Estimates for ideal, clean interfaces

{"compound": "cubic TiRe(110)/hexagonal potassium antimonide (101̄0) interface", "method": "ML-predicted r²SCAN+rVV10", "remark": "this method failed a lab check: work of separation", "work of interfacial separation [J/m²]": 1.07}
{"compound": "hexagonal Nb₃Te₄(101̄0)/hexagonal lutetium(101̄0) interface", "method": "ML-predicted r²SCAN+rVV10", "work of interfacial separation [J/m²]": 2.23}
{"compound": "hexagonal beryllium oxide (112̄0)/cubic barium fluoride (110) interface", "method": "ML-predicted r²SCAN+rVV10", "work of interfacial separation [J/m²]": 0.63}
{"compound": "Fd-3m YNi2(111) on Fm-3m Pb(100)", "method": "ML-predicted r²SCAN+rVV10", "work of interfacial separation [J/m²]": 2.26}
{"compound": "interface between ruthenium aluminide (110) and N-terminated tantalum nitride (101̄2) (tungsten carbide type)", "method": "ML-predicted r²SCAN+rVV10", "remark": "this method has passed no lab check, and failed one on pairs that react", "work of separation (WoS) [J/m²]": 2.79}
{"compound": "Fm-3m Al(111) on P63/mmc Li3P(10-10)", "method": "ML-predicted r²SCAN+rVV10", "remark": "this method failed a lab check: work of separation", "work of interfacial separation [J/m²]": 0.66}
{"compound": "CoAl(110) on NaF(001) (rock salt structure)", "method": "ML-predicted r²SCAN+rVV10", "remark": "this method failed a lab check: a work of adhesion's change between two substrates", "work of separation (WoS) [J/m²]": 0.37}
{"compound": "orthorhombic BaPdS₂(010)/tetragonal barium molybdate (101) interface", "method": "ML-predicted r²SCAN+rVV10", "work of interfacial separation [J/m²]": 0.91}